TiNi6Cu2 intermetallic (space group C2/m) / ML-DFT-r2SCAN / Drude plasma frequency: 3.3 eV
ordered Rh2As0.8P0.2 (space group R-3m) / ML-DFT-r2SCAN / Drude plasma frequency: 5.9 eV
PtAg2Zn3 intermetallic (space group Pmm2) / ML-r2SCAN, from the Fermi surface / ⟨ħω_p⟩: 7.3 eV
Ba2La2Ni2Pd intermetallic (space group Immm) / ML-DFT-r2SCAN / Drude plasma frequency: 2.5 eV
Ni2Co7Ga35Zr3Ho7 (space group P-3m1) / ML-DFT-r2SCAN / Drude plasma frequency: 2.5 eV
CaY2Ga9 (space group R-3m) / ML-DFT-r2SCAN / Drude plasma frequency: 4.5 eV
Tb2ScP4Pd7 (space group C2/m) / ML-DFT-r2SCAN / Drude plasma frequency: 2.7 eV
ScPdSn3 intermetallic (space group I4/mmm) / ML-DFT-r2SCAN / Drude plasma frequency: 4.1 eV
Nb3Mo2Ir intermetallic (space group Cmmm) / ML-DFT-r2SCAN / r2SCAN plasma frequency: 4.6 eV
WPt8Zn2 (space group C2/m) / ML-DFT-r2SCAN / Drude plasma frequency: 2.9 eV
nickel palladium platinum sulfide Ni2PdPtS8 (space group P3) / ML-r2SCAN+rVV10 / Drude plasma frequency: 1.7 eV
La2Au3Si3 (space group Pmmn) / ML-DFT-r2SCAN / Drude plasma frequency: 3.2 eV
BaSr4Pd2 intermetallic (space group Ima2) / ML-DFT-r2SCAN / Drude plasma frequency: 1.7 eV
MgHfZr2 intermetallic (space group P4/mmm) / ML-DFT-r2SCAN / Drude plasma frequency: 3.8 eV
Nb26In9SiPd6 (space group Pmm2) / ML-DFT-r2SCAN / Drude plasma frequency: 2.2 eV
lanthanum nickel iridium arsenide LaNiIr2As (space group P4/mmm) / ML-DFT-r2SCAN / Drude plasma frequency: 3.1 eV